# ML estimates for possibly hypothetical materials

La-In-Pt compound La3In2Pt3 (P63/mcm, no. 193) by ML-r2SCAN meta-GGA => interband ε2 (5 eV) 8.5